Neural-network predictions for real and hypothetical materials

ML GaTe on a Ni(111) electrode by ML-r²SCAN+rVV10 => unrelaxed work of separation 1.1 J/m²
TiCo2O5 (#60) by ML-r²SCAN+U => mean electron mass 2.1 m_e
Ni2SnO4 (#1), tin antisite on the nickel site (Sn_Ni) by an ML model of the study of a defect (r²SCAN, against HSE06's band edges) (remark: further charges may be stable) => defect's formation energy in mid-gap, under the growth that favours it 0.0 eV
Ti15Zn9In2N13 (#166) by ML-r²SCAN => bulk modulus 161 GPa